Surrogate-model predictions

Within ML-predicted HSE, germanium substituting for carbon paired with barium substituting for carbon in 4H-SiC [P63mc] is found to have an E_bind (positive means attraction) for (Ba(C)-Ge(C))^{2-} formed from Ba(C)^{2-} + Ge(C)^{0} of -0.06 eV.
Within ML-estimated HSE, K on Ga's site next to S on Sb's site in zinc-blende GaSb [F-43m] (remark: shallow levels aren't counted) is found to have a (0/+) thermodynamic transition level above the valence band edge of 0.05 eV.
Within estimated HSE, magnesium substituting for hafnium paired with boron substituting for hafnium in hafnon (HfSiO4) (remark: shallow levels aren't counted) is found to have a (2-/-) thermodynamic transition level above the valence band edge of 1.71 eV.
Na on La's site next to Na on La's site in hexagonal La2O3 [P-3m1] was studied in ML-estimated HSE, where its E_bind (positive means attraction) for (Na(La)-Na(La))^{2-} formed from Na(La)^{2-} + Na(La)^{0} equals 0.57 eV.
Si on Ge's site next to interstitial Cl in diamond-cubic Ge [Fd-3m] was studied in estimated HSE, where its E_bind (positive means attraction) for Fermi level in the middle of the gap equals 0.28 eV.
Within ML-estimated HSE, a nickel interstitial paired with tungsten substituting for silicon in Si2N2O [Cmc21] (remark: shallow levels aren't counted) is found to have a (+/2+) thermodynamic transition level above the valence band edge of 1.9 eV.
Within ML-predicted HSE, a gallium self-interstitial paired with a gallium self-interstitial in GaN (remark: shallow levels aren't counted) is found to have a (4+/5+) thermodynamic transition level above the valence band edge of 0.84 eV.
Within ML-predicted HSE, Sn on Ga's site next to interstitial Cl in β-Ga2O3 [C2/m] (remark: shallow levels aren't counted) is found to have a (0/+) thermodynamic transition level above the valence band edge of 3 eV.